Estimates, from a fitted model

For each compound: ML-estimated ion-clamped dielectric constant; ML-estimated thermal conductivity [W/m·K]; ML-estimated formation enthalpy [eV per atom]
Fe0.9Cu0.1Cr2S4 | 12 2.79 -0.74
O7Pr2Ti2 (space group Fd-3m, cubic) | 5.1 1.86 -3.62
CsNbSe2 | 10 2.02 -1.15
SiNiO3 | 3.1 7.1 -2.38
Ge2SSb2Te4 | 32 0.497 -0.21
Tl2Ni3O4 | 6.2 3.52 -0.99
Rb0.72Cs0.28Br | 2.4 1.14 -2.04
HoAgSe2 | 7.3 0.91 -1.36
La2Cr0.9Nb0.1CoO6 (space group P2_1/c, monoclinic) | 5.5 2.37 -2.94
ZnN3 | 3.4 2.87 0.43
Y3Cs4Nb3C4O20 | 3.5 1.27 -2.63
Ba4CdS5 | 4.9 1.33 -2.05
S4NbP | 7.3 2.96 -0.68
Ag6MnSe4 | 10 0.313 -0.27
BeGaF5 | 1.9 4.31 -3.20
HgNdGaO4 | 4.4 2.60 -2.29
Cu3As0.52Sb0.48S4 (space group I-42m, tetragonal) | 10 2.57 -0.26